Q: What does ML-DFT (r2SCAN) give for SnAl4Sc3Ca2 [#115]?
A: The estimated band-gap energy is 0.00 eV.

Task: estimate the ML-r²SCAN+rVV10 result for 74.2ZrO2–22.6Al2O3–3.1Nb2O5 glass (mol%) (remark: a learned potential made the glass).
Answer: dens. 4.80 g/cm^3

Task: estimate the ML-r²SCAN+rVV10 result for manganese selenide (MnSe) [#216] (remark: without LO-TO splitting).
Answer: ω_max(Γ) 209 cm⁻¹

Q: What does ML-DFT (r2SCAN) give for the MgNaBSe3 (101) surface [#139]?
A: The γ_surf is 0.21 J m-2.

Q: What does ML-DFT (r2SCAN) give for the (Zr_Si + Si_Zr) defect complex in zirconium monosilicide (ZrSi) [#62] (charge: 0)?
A: The energy cost of swapping two nearby atoms is 5.67 eV.

Q: What does ML-DFT (PBEsol) give for PdNi4Mn [#216]?
A: The estimated band-gap energy is 0.00 eV.

Task: estimate the ML-r²SCAN+rVV10 result for CuPd (110) bonded to NiGe (111) (remark: this method failed a lab check).
Answer: reversible work per unit area to separate the interface into two free surfaces 3.03 J m-2

Q: What does ML-r²SCAN+rVV10 give for 64ZrO2–28MgO–8HfO2 glass (mol%) (remark: a learned potential made the glass)?
A: The dens. is 5.37 g/cm^3.

Q: What does ML-DFT (r2SCAN) give for MoLu2O6 [#15]?
A: The estimated band-gap energy is 2.19 eV.

Q: What does ML-DFT (r2SCAN) give for 23.5Ta2O5–37HfO2–29.6SrO–9.9ZrO2 glass (mol%) (remark: a learned potential made the glass)?
A: The εs is 16.9.

Q: What does ML-r²SCAN+rVV10 give for amorphous Ge6Sb14Se80 (remark: a learned potential made the glass)?
A: The modulus of elasticity is 14.8 GPa.

Q: What does an ML model of the study of a defect (r²SCAN+rVV10, against HSE06's band edges) give for an interstitial hydrogen atom in Ag2GeTe2Se [#36] (remark: further charges may be stable)?
A: The ΔHf of the defect at EF = E_VBM + Eg/2 in its most favorable growth limit is 1.33 eV.